These calculated values have been blurred a little, so none is exact

1. monoclinic HfO2, Si_{Hf}–Y_{Hf}: approximate HSE06 (remark: the host may rearrange around Si_Hf–Y_Hf(+1)) binding energy of the complex (positive = bound) for Si_{Hf}^• + Y_{Hf}^× → (Si_{Hf}–Y_{Hf})^• 0.78 eV